Neural-network predictions for materials that may not exist:

## a-BaO
ML-r2SCAN with HSE06's shift results
remark: a learned potential made the glass; this method failed a lab check
predicted Tauc optical gap: 3.40 eV

## a-In₉Sb₂₆Te₆Se₅₉ (at.%)
ML-r2SCAN with HSE06's shift results
remark: a learned potential made the glass; this method failed a lab check
predicted Tauc optical gap: 1.20 eV

## amorphous W93Al7 oxide
ML-r2SCAN with HSE06's shift results
remark: a learned potential made the glass; this method failed a lab check
predicted Tauc optical gap: 3.99 eV

## amorphous Si51B25P24 oxide
ML-r2SCAN with HSE06's shift results
remark: a learned potential made the glass; this method failed a lab check
predicted Tauc optical gap: 7.83 eV